Estimated by a model fitted to DFT

When Fm-3m PbF2(110) on Fm-3m CoO(100) is calculated with estimated r2SCAN+rVV10, the work of separation is 0.8 J/m².

When rhombohedral KPrS2(0001)/chalcopyrite AgGaTe2(101) is calculated with estimated r2SCAN+rVV10, the work of separation is 0.3 J/m².

When cubic TiN(100)/tetragonal TlInSe2(211) is calculated with estimated r2SCAN+rVV10 (remark: this method failed a lab check: work of separation), the work of separation is 0.7 J/m².

We ran estimated r2SCAN+rVV10 on bcc Li(110)/hexagonal ZnS(10-10) (remark: this method failed a lab check: work of separation) and found that its work of separation is 1.3 J/m².